The ML-estimated band gap of Ge$_4$Ir$_2$Lu$_2$O$_{15}$ has a value of 1.8 eV. The ML-estimated band gap of the strontium praseodymium cerium oxide SrPr$_{0.1}$Ce$_{0.9}$O$_3$ has a value of 3.7 eV.